Machine-learning estimates, not calculations

{"compound": "Rh", "system": "La_Rh–V_Rh pair, fcc", "method": "ML-estimated r2SCAN", "migration barrier [eV]": 2.22}